According to ML-r2SCAN on a learned potential's paths, Ir vacancy diffusion in Ir2B [I4/mcm] (path: the easiest) has a migration barrier of 2.26 eV. At the ML-r2SCAN on a learned potential's paths level, interstitial In diffusion in Sr4Sc8In3Ag9 [P-6m2] (path: the easiest) shows a migration barrier of 0.63 eV. According to ML-HSE06 on a learned potential's paths, interstitial Cu diffusion in Cu2PdSiSe4 [I-42m] (ion charge: 1, path: the easiest) has a migration barrier of 0.17 eV. At the ML-HSE06 on a learned potential's paths level, interstitial Ru diffusion in RuP2 [C2/c] (ion charge: 2, path: the easiest) shows a migration barrier of 1.28 eV. At the ML-r2SCAN on a learned potential's paths level, interstitial Cu diffusion in Zr3Cu5Ge3Rh4Se20 [P-1] (path: the easiest) shows a migration barrier of 0.37 eV. According to ML-r2SCAN on a learned potential's paths, interstitial Sc diffusion in ScN [Fm-3m] (ion charge: 3, path: the easiest) has a migration barrier of 1.45 eV. According to ML-r2SCAN on a learned potential's paths, Ge vacancy diffusion in Ni7GeSi2 [I4/mmm] (path: the easiest) has a migration barrier of 2.06 eV. At the ML-r2SCAN+rVV10 on a learned potential's paths level, interstitial Si diffusion in ordered ZnSi0.5Sn0.25Ge0.25As2 [Fm-3m] (path: the easiest) shows a migration barrier of 0.75 eV. At the ML-HSE06 on a learned potential's paths level, interstitial Co diffusion in Co2Ta6O15(TeO3)2 [C2/m] (ion charge: 2, path: the easiest) shows a migration barrier of 2.05 eV. At the ML-r2SCAN on a learned potential's paths level, interstitial Hf diffusion in YHf [Cmcm] (path: the easiest) shows a migration barrier of 0.43 eV. At the ML-HSE06 on a learned potential's paths level, Al vacancy diffusion in BAlAs2 [I-42d] (ion charge: 3, path: the easiest) shows a migration barrier of 2.05 eV. At the ML-r2SCAN on a learned potential's paths level, interstitial Cu diffusion in ordered CuIn0.5Ga0.5S2 [I-4] (ion charge: 1, path: the easiest) shows a migration barrier of 0.09 eV.